All values below are estimates from a machine-learned model of what the named method would give, not calculations or measurements. Some random noise has been added.

The surrogate HSE06 functional places the pair binding energy for the Ti interstitial and a single Sb atom replacing Ge in adjacent positions in the Ge lattice (remark: all defects neutral) at about 0.1 eV.
For a pair of adjacent defects in monolayer MoTe2 comprising the Te vacancy and substitutional Ni on the Te site (remark: all defects neutral), the binding energy expected from surrogate HSE06 is 0.3 eV.
Evaluating the stepwise interstitial binding energy for a monovacancy with three C substituted in its first shell in Ge after capturing Al at an interstitial site (remark: all defects neutral) with surrogate HSE06 gives about 6.1 eV.
As for Au(001) on VB(111) (CrB structure) with S at a coverage of 1 ML where the two meet (remark: this method has passed no lab check, and failed one on pairs that react), the film-substrate work of separation (including relaxation, with the impurity remaining on the surface where it is more stable) with surrogate r2SCAN+rVV10 comes out at 0.8 J/m².
Property: work of separation after relaxation; system: the Os(0001)/MnP-type NiGe(111) interface with an amount of Cl equivalent to 0.20 ML (remark: not checked against measurements); surrogate r2SCAN value: 0.8 J/m².
Q: What is the surrogate HSE06 defect-defect binding energy for SrTiO3 (I4/mcm) containing the Se_O substitutional defect and Sb substituting for O as nearest neighbours (remark: all defects neutral)? A: 0.93 eV.
Estimated segregation energy (dopant energy at the best interface site minus that inside the semiconductor) for an interface between Zn and Si(001) containing substitutional Ge (remark: an idealized interface) (surrogate r2SCAN): 0.1 eV.
Estimated segregation energy (negative when the best interface site is more stable than a site inside the semiconductor) for one Zn atom in an interstitial position at the Li/Ge(001) interface (remark: an idealized interface) (surrogate r2SCAN): about -1.6 eV.
Surrogate r2SCAN puts the interface segregation energy for Sr (fcc) on Si(111) with a single Cl interstitial at the interface (remark: an idealized interface) at -1.9 eV.
Surrogate r2SCAN interface segregation energy for one vanadium atom in an interstitial position at the interface of Zr5Te4 on Si(110) (remark: an idealized interface): about -3.15 eV.
Property: neutral binding energy (referenced to the two isolated neutral defects, positive if pairing is favoured); system: F at a site normally held by S and an added Fe atom on top of the layer side by side in monolayer WS2; surrogate HSE06 value: 1.9 eV.
For the relaxed adhesion energy (work per area to split the interface, minimized over which surface keeps the impurity) of the Ru(0001)/O-ended PdCoO2(0001) (delafossite structure) interface after the addition of an amount of Al equivalent to 0.43 ML (remark: not checked against measurements), surrogate r2SCAN yields 2.6 J/m².
[surrogate HSE06] The complex binding energy (sum of the two neutral formation energies minus that of the neutral pair) for the 1NN complex of the Ag-on-Ge substitution with Cd substituting for Ge in SiGe is 0.8 eV.
